# Estimates from a network trained on simulations for known or invented materials (not simulated directly)

When Cs$_{2}$Zn$_{3}$SiAs$_{4}$(100) surface [Ibam, orthorhombic] is calculated with ML-r²SCAN, the ionization potential is 3.04 eV.
We ran an ML model of a dielectric-dependent hybrid + spin-orbit coupling on the NaTa$_{x}$Sb$_{1-x}$O$_{3}$ (x = 0.5)/LaAl$_{x}$Lu$_{1-x}$O$_{3}$ (x = 0.75) interface (substrate: SrTiO$_{3}$(001)) (remark: this method failed a lab check) and found that its electron barrier from the first layer into the second is 1.43 eV.
When the dilute limit of Ir doping in tin [I4$_{1}$/amd, tetragonal] is calculated with ML-r²SCAN, the heat of solution from its element is 0.24 eV.
We ran ML-r²SCAN on Cs$_{6}$Rb$_{6}$ZnCuO$_{8}$ [R3, rhombohedral] and found that its hole mass is 10.5 m_e.
We ran ML-r2SCAN+rVV10 with HSE06 band edges on MoN(10$\bar{1}$1) [P6$_{3}$mc] on top of CaS(100) [Fm$\bar{3}$m] (remark: this method failed a lab check) and found that its electron barrier is 0.74 eV.
When MgPd$_{4}$(110) surface [I4/mmm, tetragonal] is calculated with ML-r²SCAN, the surface energy is 1.55 J/m².
We ran ML-r2SCAN+rVV10 on Ge4CrTe5 [I4/mmm] and found that its energy of formation is -0.03 eV per atom.
We ran ML-r2SCAN+rVV10 with HSE06 band edges on NbN(10$\bar{1}$0) [P$\bar{6}$m2] on top of MgGeN$_{2}$(010) [Pna2$_{1}$] (remark: this method failed a lab check) and found that its electron barrier is 1.98 eV.
We ran ML-r²SCAN on crystalline MoZrC$_{2}$ on an a-Al$_{2}$O$_{3}$ substrate, with 4.5 interfacial O atoms per nm² (remark: a learned potential made the glass; this method failed a lab check) and found that its effective work function is 4.10 eV.
We ran an ML model of a learned potential on amorphous Sb81Mg19 oxide and found that its density is 4.29 g/cm³.
We ran ML-HSE06 on N vacancy in Li2HfN2 [P42/mcm] (remark: further charges may be stable) and found that its transition level above valence band (+1/0) is 2.70 eV.
We ran ML-r²SCAN on the neutral N vacancy (VN) in LiCaFeN$_{2}$ [C2/m, monoclinic] (N-rich) and found that its defect formation energy is 2.24 eV.
When monolayer MoSe$_{2}$ covered by a-Ho$_{2}$O$_{3}$ is calculated with ML-r2SCAN with hybrid band edges (remark: a learned potential made the glass; this method failed a lab check; 4f levels left out), the electron barrier is 2.84 eV.
We ran ML-r2SCAN with hybrid band edges on amorphous TmTaO4 on monolayer MoSe2 (remark: a learned potential made the glass; this method failed a lab check; 4f levels left out) and found that its electron barrier is 1.68 eV.
We ran ML-r2SCAN+rVV10 on glassy Ge–Sb–Te–S (11 at.% Ge, 42 at.% Sb, 31 at.% Te and 16 at.% S) (remark: a learned potential made the glass) and found that its density is 5.42 g/cm³.
When glassy Si-Y-Zr-O-N (cation ratio Si:Y:Zr = 72:19:9, N/(N+O) = 0.07) is calculated with ML-r²SCAN (remark: a learned potential made the glass), the static dielectric constant is 7.6.
We ran ML-r2SCAN+rVV10 on Cs$_{2}$PoBr$_{6}$ [C2/m, monoclinic] and found that its mean electron mass is 0.66 electron masses.
We ran ML-r2SCAN0 on Hf$_{2}$TiO$_{6}$ [I4/m, tetragonal] and found that its estimated band gap is 6.19 eV.
We ran ML-r2SCAN+rVV10 with HSE06 band edges on Ir(001) on LiF(001) (rock salt structure) and found that its electron barrier is 6.67 eV.
When the NiSi$_{2}$(110)/monolayer MoSe$_{2}$ junction is calculated with ML-r2SCAN+rVV10, the unrelaxed work of separation is 0.37 J/m².
When glassy Ge–S (34 at.% Ge and 66 at.% S) is calculated with an ML model of a learned potential, the density is 2.51 g/cm³.
We ran ML-r²SCAN on Sr$_{6}$ZnSe$_{2}$O$_{12}$ [C2/m, monoclinic] and found that its shear modulus is 56 GPa.
We ran ML-PBEsol on MnCoSi [P$\bar{6}$2m, hexagonal] and found that its resistivity at 300 K is 48 μΩ cm.
When BaZr9Sc2Zn4Te3O32 [P1] is calculated with ML-r²SCAN, the bulk modulus is 124 GPa.